Output of a DFT surrogate (not calculations).

We ran ML-r2SCAN+rVV10 on amorphous Ni90Ti10 oxide (remark: a learned potential made the glass) and found that its formation energy E_f is -1.7 eV per atom. We ran ML-r2SCAN with HSE06's shift on a-Sn0.56Ge0.35In0.09O1.955 (remark: a learned potential made the glass; this method failed a lab check) and found that its predicted optical gap E_opt from Tauc extrapolation is 2.6 eV. We ran ML-r2SCAN with hybrid band edges on the a-CaO–4H-SiC interface (remark: a learned potential made the glass; this method failed a lab check) and found that its conduction band offset (CBO, the insulator relative to the semiconductor) is -0.6 eV. When MgTiTeO6 (P-31c, #163) is calculated with ML-DFT-r2SCAN, the G is 68 GPa. We ran ML-r2SCAN+rVV10 on Cs2PbSnCl6 (C2/m, #12) and found that its effective mass (holes) is 0.27 m0. We ran ML-DFT-HSE06 on a substitutional gallium impurity at the silicon site in SrMg3SiN4 (I41/a, #88) (remark: further charges may be stable) and found that its trap level Et − Ev (-1/0) is 0.5 eV. When Zn4Te30Pd6Au5 (C2/m, #12) is calculated with ML-DFT-r2SCAN, the intraband plasma frequency is 2.4 eV. We ran ML-DFT-r2SCAN on Al/In site exchange in InAl2SbAs2 (Cmc21, #36) (charge: 0) and found that its site-exchange energy for two neighboring atoms is 0.0 eV. We ran ML-r2SCAN with hybrid band edges on amorphous Be0.9Zr0.1O1.1 on GaN (remark: a learned potential made the glass; this method failed a lab check) and found that its conduction band offset (CBO, the insulator relative to the semiconductor) is 2.7 eV. We ran ML-r2SCAN+U on MgGe(BO3)2 (R-3, #148) and found that its enthalpy of formation is -2.6 eV per atom. When SrAl9Ni6Pd3Pt2 (I4mm, #107) is calculated with ML-DFT-r2SCAN, the bulk modulus is 133 GPa. When VMo2O6 (Pmn21, #31) is calculated with ML-r2SCAN+U, the enthalpy of formation is -2.2 eV per atom. When bilayer TaNi2Se3 is calculated with ML-r2SCAN+rVV10 (remark: this method failed a lab check), the reversible work of separation per unit interface area is 0.34 J/m2. When Mg4Zn2Cd4Se5S5 (P42/nmc) is calculated with ML-GW (G₀W₀@r2SCAN), the predicted band-gap energy is 2.9 eV. When Tb5Bi4Te (I4/m, #87) is calculated with ML-r2SCAN+rVV10, the G is 39 GPa. When the hafnium (10-10)/1L titanium trisulfide contact is calculated with ML-r2SCAN+rVV10, the unrelaxed separation energy per unit area is 6.8 J/m2. We ran ML-r2SCAN+U+rVV10 on V2MoO8 (Cmm2, #35) and found that its effective mass (holes) is 2.3 m0. When Ag2Mn2Mg5 (P-1, #2) is calculated with ML-DFT-r2SCAN, the intraband plasma frequency is 3.7 eV. We ran ML-DFT-r2SCAN on the dilute limit of Cu doping in β-calcium metal and found that its solution enthalpy referenced to the pure solute element is 0.7 eV. When a substitutional tellurium impurity at the antimony site in SbAsO4 (P21/m, #11) is calculated with ML-DFT-HSE06 (remark: further charges may be stable), the trap level Et − Ev (0/+1) is 2.9 eV. When a-As0.15Sb0.19P0.1Se0.56 is calculated with ML-DFT-r2SCAN (remark: a learned potential made the glass), the static relative permittivity εr is 18. We ran ML-r2SCAN with HSE06's shift on a-Fe0.3Mg0.2As0.22S0.28 (remark: a learned potential made the glass; this method failed a lab check) and found that its predicted optical gap E_opt from Tauc extrapolation is 2.1 eV. When PbAt2O6 (P321, #150) is calculated with ML-DFT-r2SCAN, the bulk modulus is 57 GPa. We ran ML-r2SCAN+rVV10 on MgSc2Se4 (P21/c) (remark: without LO-TO splitting) and found that its maximum zone-center phonon frequency (no LO-TO splitting) is 316 cm⁻¹. When NaSnSi2As3 (P63/m, #176) is calculated with ML-r2SCAN+rVV10, the G is 12 GPa. When RbCa2Au4 (C2, #5) is calculated with ML-DFT-r2SCAN, the enthalpy of formation is -0.6 eV per atom. When a-Fe0.6Si0.21B0.04P0.15 is calculated with ML-DFT-r2SCAN (remark: a learned potential made the glass), the formation energy E_f is -0.1 eV per atom. We ran ML-r2SCAN+rVV10 on the (100) face of Cu2Hg2SnSe5 (Cmc21, #36) and found that its specific surface energy is 0.3 J/m2. We ran ML-DFT-r2SCAN on Ca4Mg4CdSeS8 (P3m1, #156) and found that its average lattice thermal conductivity κL at 300 K without isotope scattering (Boltzmann transport equation, r2SCAN) is 5 W/m-K. We ran ML-DFT-r2SCAN on Lu2Nb5In3O20 (C2, #5) (remark: without LO-TO splitting) and found that its maximum zone-center phonon frequency (no LO-TO splitting) is 842 cm⁻¹. When a-Ta0.52Te0.48O2.26 is calculated with ML-r2SCAN+rVV10 (remark: a learned potential made the glass), the tensile modulus is 67 GPa. We ran ML-r2SCAN+rVV10 with HSE06 band edges on the purple plague (111)/1L lead iodide contact (remark: this method failed a lab check) and found that its barrier height ΦBn is -0.2 eV.